# ML estimates for possibly hypothetical materials (not calculations)

According to ML-r2SCAN with HSE06 band edges, α-FeSi2 on AlN(000-1) (remark: this method failed a lab check) has an n-type SBH of 1.00 eV.
According to ML-r2SCAN with HSE06 band edges, the ZrAl3/GaN(10-10) interface (remark: this method failed a lab check) has an n-type SBH of 0.72 eV.
At the ML-r2SCAN with HSE06 band edges level, the Lu5Si3/GaN(000-1) interface (remark: this method failed a lab check) shows an n-type SBH of 0.39 eV.
At the ML-r2SCAN with HSE06 band edges level, the VPd3/ZnO(10-10) interface (remark: this method failed a lab check) shows an n-type SBH of -0.13 eV.
At the ML-r2SCAN with HSE06 band edges level, the PdSn3/6H-SiC(0001) interface (remark: this method failed a lab check) shows an n-type SBH of 1.21 eV.
According to ML-r2SCAN with HSE06 band edges, LaSe on Ga2AsSb(110) (remark: this method failed a lab check) has an n-type SBH of 0.22 eV.
According to ML-r2SCAN with HSE06 band edges, the Y2In/c-BN(001) interface (remark: this method failed a lab check) has an n-type SBH of 3.42 eV.
At the ML-r2SCAN with HSE06 band edges level, the V2B3/GaN(000-1) interface (remark: this method failed a lab check) shows an n-type SBH of 0.58 eV.